Estimates only: a machine-learned model predicted what each named method would give, and no value below is a calculation or measurement. Some random noise has been added.

The work of separation (relaxed, with the impurity staying on whichever surface gives the lower energy) obtained with surrogate r2SCAN+rVV10 for Rh(111) bonded to rutile-type OsO2(101) with 5.1 atoms of N per square nanometre in between (remark: this method has passed no lab check, and failed one on pairs that react) is 1.3 J/m².
Question: For Mo(110)/Sr-ended SrHfO3(010) (orthorhombic perovskite structure) with F at a dose of 1.5e14 cm^-2 between film and substrate (remark: this method failed a lab check: a work of adhesion's change between two substrates), what is the separation energy per unit area (after relaxation, impurity kept on the side that minimizes the energy) in surrogate r2SCAN+rVV10? Answer: 1.1 J/m².
Method: surrogate r2SCAN; property: interfacial work of separation (both surfaces relaxed, impurity retained by the one that binds it more strongly); structure: the Rh(111)/delafossite-type PdCoO2(01-12) boundary decorated with Cl at 0.42 monolayer coverage (remark: not checked against measurements); value: 0.3 J/m².
In surrogate r2SCAN, the relaxed separation work (lower of the values for leaving the impurity on the film or on the substrate) associated with Cr(110) deposited over O at 11.3 atoms per nm² on rock salt-type VN(110) (remark: not checked against measurements) is about 1.3 J/m2.
The surrogate r2SCAN relaxed interfacial work of separation for a layer of Ru(0001) on a substrate of C-ended tungsten carbide-type WC(0001) with 5.5e14 H atoms per square centimetre sandwiched between them (remark: not checked against measurements) is 3.78 J/m2.
The surrogate r2SCAN+rVV10 prediction for the relaxed work of adhesion of Os(0001) deposited over 13.2 atoms of C per square nanometre on fluorite-type PbF2(110) (remark: this method failed a lab check: a work of adhesion's change between two substrates) is about 0.37 J/m².
In surrogate r2SCAN, the relaxed work of separation (impurity left on the energetically preferred surface) associated with Ag(111) on Ta3N5(110) (pseudobrookite structure) with an amount of S equivalent to 0.31 ML between them (remark: not checked against measurements) is 0.5 J/m2.
What does surrogate r2SCAN+rVV10 give for the interfacial work of separation of an interface holding 3.4e14 Cr atoms per square centimetre between AgMg(110) and ZrO2(111) (baddeleyite structure) (remark: this method failed a lab check: a work of adhesion's change between two substrates)? 0.8 J/m².
For Cr(110) bonded to Ta-ended TaN(0001) (tungsten carbide structure) with 1.0e15 C atoms per square centimetre in between (remark: not checked against measurements), the relaxed adhesion energy (work per area to split the interface, minimized over which surface keeps the impurity) expected from surrogate r2SCAN is about 6.51 J/m2.
Our surrogate r2SCAN estimate of the relaxed work of separation for the Ag(111)/rhenium diboride-type ReB2(11-20) interface after the addition of Mg at an areal density of 13.4 nm^-2 (remark: not checked against measurements) is 2.1 J/m2.
The short answer is that the surrogate r2SCAN work of separation (relaxed separated slabs minus the joined interface, per unit area, with the impurity on its preferred side) for a layer of K(110) on a substrate of FeB-type TiSi(001) with 8.5e14 S atoms per square centimetre sandwiched between them (remark: not checked against measurements) is 0.8 J/m².
At the surrogate r2SCAN+rVV10 level, the relaxed work of separation for the interface between Cu(001) and C40-type TaSi2(0001) containing a sheet density of 1.0e15 P atoms per cm² (remark: this method has passed no lab check, and failed one on pairs that react) is about 2.41 J/m2.
